Estimates for ideal, clean interfaces

Task: estimate the surrogate r²SCAN+rVV10 result for the Si (110) [Fd-3m]/PbTe (100) [Fm-3m] interface.
Answer: work of separation W_sep 1.07 J/m2